Rough figures, taken from calculations and perturbed at random

- Si-I, 1NN complex of the Sb_Si substitutional defect with Pt on the Si sublattice: approximate HSE06 location of ε(0/-1) above the valence band edge 1.4 eV
- monoclinic HfO2, nearest-neighbor pair of a Zr atom occupying a Hf site and Ta replacing a Hf atom: approximate HSE06 transition level above valence band (+1/0) 4.82 eV
- alpha-Al2O3, C on O's site next to F on O's site: approximate HSE06 +2/+1 thermodynamic level (from VBM) 2.18 eV
- zinc-blende GaAs, nearest-neighbor pair of S substituting for As and S replacing an As atom: approximate HSE06 (remark: the host may rearrange around S_As–S_As(0)) transition level above valence band (+2/0) 1.13 eV